# Approximate values from a learned model for real and hypothetical materials (not simulated directly)

Crystal; Symmetry; Case; Method; Remark; Result
largely disordered Sc3Pt on amorphous Al2O3 with 2 O/nm² between them; -; -; ML-DFT (r2SCAN); "a learned potential made the glass; this method failed a lab check"; Φm,eff 3.38 eV
a-As₁₂S₄₉Si₄W₃₅; -; -; ML-r2SCAN+D3; a learned potential made the glass; predicted bandgap without tail states 2.10 eV
Ti₂InN(0001)/YScO₃(100); -; -; ML-r2SCAN+rVV10; this method failed a lab check; work of separation 2.38 J/m^2
Fe₂V₂O₇; P2₁/c; (100) slab; ML-r2SCAN+U; -; surface energy 0.66 J/m^2